Estimates, from a fitted model

For each compound: ML-estimated band gap E_g [electronvolts]; ML-estimated Debye temperature θ_D [kelvin]
GaP0.49Sb0.51 is 1.45 340
Nd2Ir2S7 is 1.21 310
Na2FeO2 is 2.01 400
Sc(SiS2)2 is 1.98 320
KAsW2N0.27O8.73 is 3.44 300
BaLi1.88Ag0.12GeSe4 is 2.35 220
La2O2Pb2OS2 is 2.02 230
Sr0.2Ba1.8GeS4 is 3.18 220
AgScGe2S6 is 2.13 260
As2ZnGe2 is 0.84 310
Cs0.2Rb0.8Er2AsS7 is 2.44 230
Ba0.9Sr0.1Sn2S5 is 2.29 230
Hf3Zn4Se10 is 1.31 210
Rb0.95Cs0.05GeCl3 is 3.88 160
Si0.4Ge0.6O2 is 6.32 440
AlGa3NSeSBr5 is 3.23 180
Sb2Se2.48S0.52 is 1.19 180
EuZnSnS4 (space group Ama2, No. 40) is 2.25 240
Ca1.8Cd0.2BP2Cl (space group Pnma, No. 62) is 2.28 320
K2SrZrSe4 is 2.50 200
K2CdSiS4 is 3.50 230
Mo0.2W0.8Se2 is 1.61 240
CsCu0.2Ag0.8ZrS3 is 1.57 210
LiBi0.94In0.06O2 is 2.89 270